{"compound": "NiSb₂(101) on top of TiC(100), fit 2", "method": "ML-r²SCAN+rVV10", "contact potential [eV]": 0.07}
{"compound": "Ce₂C₂XeN₄Cl₄", "space_group": "R3", "method": "ML-r2SCAN", "gap slope with pressure [meV/GPa]": 10}